Values estimated by a neural network

With ML-r2SCAN+rVV10, we obtain for LiBiO<sub>2</sub>(OH)<sub>2</sub> (Pm) an elastic constant C<sub>11</sub> of 107 GPa.